Estimated by a model fitted to DFT

Formula; Functional; Work of separation W_sep [J/m2]
C2/m TaTe2(20-1) on Im-3m Mo(110); ML-estimated r²SCAN+rVV10; 1.89